Properties predicted by machine learning for materials that may not exist:

At the ML-r2SCAN level, Pt3Ir3In2 [Pm-3m] shows a resistivity at 300 K of 22.8 μΩ cm. According to ML-HSE06+SOC, the Hg0.125Mg0.875S0.75Te0.25/AlAsSb (Sb fraction 0.875) heterojunction, pseudomorphic on GaAs(001) (remark: this method failed a lab check) has an electron barrier from the first layer into the second of 0.14 eV. According to ML-HSE06, Ca2CeVO6 [P21/c] has an estimated band gap of 2.04 eV. According to ML-r2SCAN, Ca2SiO4 [Pna21] has a hole mass of 9.4 m_e. At the ML-r²SCAN+rVV10 level, the 1L-WSSe (S side down)/PdBi2 interface shows a unrelaxed work of separation of 0.35 J/m². At the ML-DD-RSH-CAM level, a substitutional Li impurity at the Zn site in ZnO [P63mc] (remark: further charges may be stable) shows a transition level above valence band (0/-1) of 1.29 eV. At the ML-r2SCAN level, the (111) surface of Sc2SiMoOs4 [P4/mmm] shows a surface energy of 2.67 J/m². According to an ML model of a learned potential, non-crystalline S24Se76 has a density of 3.59 g/cm³.